crystal & method & γ$_{int}$ [J m⁻²] \\
\hline
ScNi2Ga on In2AsP(110) & ML-DFT (r2SCAN) & -0.1 \\
film of V$_3$Si on AlN(10$\bar{1}$0) & ML-DFT (r2SCAN) & 2.4 \\
film of VIr on AlP(001) & ML-DFT (r2SCAN) & 1.1 \\
film of YCu$_5$ on GaAs(100) & ML-DFT (r2SCAN) & 0.1 \\